Within ML-r2SCAN+rVV10, KSbSe2 in No. 2 (at 300 K) is found to have a k_L (no isotope scattering) of 0.79 W/m-K.